Machine-learning estimates, not calculations

Within ML-predicted r2SCAN+rVV10, I41/amd YPO4(100) on I41/amd LuPO4(100) is found to have a work per unit area to separate the interface into two free surfaces of 1.93 J m⁻². Within ML-predicted r2SCAN+rVV10, the TaNi₂ (001)/TlBr (100) interface (remark: this method failed a lab check: work of separation) is found to have a work per unit area to separate the interface into two free surfaces of 0.82 J m⁻².